Estimates for ideal, clean interfaces

At the ML-predicted r²SCAN+rVV10 level, P-3m1 CaMg2As2(10-11) on R-3m RbDyO2(10-14) shows a work of separation W_sep of 0.8 J/m². According to ML-predicted r²SCAN+rVV10, Cmcm Nb2B3(111) on P6/mmm AlB2(10-12) has a work of separation W_sep of 2.8 J/m². At the ML-predicted r²SCAN+rVV10 level, Hf5Ge3 (10-11) deposited on Th2N2Te (103) (remark: this method failed a lab check: work of separation) shows a work of separation W_sep of 1.9 J/m². According to ML-predicted r²SCAN+rVV10, Fm-3m ScS(100) on Pnma Ir2Si(001) has a work of separation W_sep of 2.3 J/m². According to ML-predicted r²SCAN+rVV10, Ce(111) on Li2SiO3(100) (lithium metasilicate structure) (remark: this method failed a lab check: a work of adhesion's change between two substrates) has a work of separation W_sep of 1 J/m². According to ML-predicted r²SCAN+rVV10, C2/m Pt3Si(11-1) on Cmcm YGe3(010) has a work of separation W_sep of 3.2 J/m². According to ML-predicted r²SCAN+rVV10, PtSn2 (111) deposited on HoS (100) has a work of separation W_sep of 1.2 J/m². According to ML-predicted r²SCAN+rVV10, Pd2Si (10-10) deposited on MgPd (110) has a work of separation W_sep of 2.8 J/m². At the ML-predicted r²SCAN+rVV10 level, Ag (100) deposited on HoTl (110) shows a work of separation W_sep of 2 J/m². At the ML-predicted r²SCAN+rVV10 level, Y2BiO2 (001) deposited on FeRh (100) shows a work of separation W_sep of 2.8 J/m². According to ML-predicted r²SCAN+rVV10, Si (111) deposited on Ca4P2O (001) has a work of separation W_sep of 1.4 J/m². According to ML-predicted r²SCAN+rVV10, Cu (100) deposited on ZrSe2 (0001) (remark: this method failed a lab check: work of separation) has a work of separation W_sep of 1.1 J/m². At the ML-predicted r²SCAN+rVV10 level, LaOF (100) deposited on Ge3N4 (10-10) shows a work of separation W_sep of 2 J/m². At the ML-predicted r²SCAN+rVV10 level, NiAl(110) on Zr-ended ZrB2(0001) (aluminium diboride structure) (remark: this method has passed no lab check, and failed one on pairs that react) shows a work of separation W_sep of 4.1 J/m². According to ML-predicted r²SCAN+rVV10, Ta3B2 (110) deposited on Ni3C (10-14) has a work of separation W_sep of 5.2 J/m². According to ML-predicted r²SCAN+rVV10, AlB2 (10-11) deposited on cubic CuI (111)B (remark: this method failed a lab check: work of separation) has a work of separation W_sep of 0.5 J/m². According to ML-predicted r²SCAN+rVV10, Pm-3m HoHg(100) on C2/m Ti8Se3(001) has a work of separation W_sep of 2.8 J/m². According to ML-predicted r²SCAN+rVV10, TaIr3 (100) deposited on K2Se3 (110) (remark: this method failed a lab check: work of separation) has a work of separation W_sep of 2.3 J/m². According to ML-predicted r²SCAN+rVV10, Fm-3m NbN(100) on R-3m AgScO2(0001) (remark: this method failed a lab check: work of separation) has a work of separation W_sep of 1.4 J/m². According to ML-predicted r²SCAN+rVV10, TaS2 (0001) deposited on Rb2HgO2 (001) (remark: this method failed a lab check: work of separation) has a work of separation W_sep of 0.4 J/m². At the ML-predicted r²SCAN+rVV10 level, V3B4 (001) deposited on NbP (001) shows a work of separation W_sep of 4.4 J/m². At the ML-predicted r²SCAN+rVV10 level, Fm-3m CoSi2(111) on P-3m1 MgI2(0001) (remark: this method failed a lab check: work of separation) shows a work of separation W_sep of 0.3 J/m². According to ML-predicted r²SCAN+rVV10, Fe3Al2Si4 (010) deposited on NiMnSb (110) has a work of separation W_sep of 2.6 J/m². At the ML-predicted r²SCAN+rVV10 level, Ir2Si (100) deposited on In (101) shows a work of separation W_sep of 3.4 J/m².